* rock-salt KI(100)/cubic MnS(100) interface: ML-r2SCAN+rVV10 shortest distance across 3.18 Å
* LaMg<sub>2</sub>Sb<sub>2</sub> (space group No. 164): ML-r2SCAN+rVV10 mean sound speed 2.62 km/s
* AlMoO4 (space group C2/c): ML-r2SCAN+U gap slope with pressure -3 meV/GPa
* MgBiCrS<sub>4</sub> (space group No. 74): ML-r2SCAN shifted to the HSE06 gap onset of direct absorption at 10 per μm 2.71 eV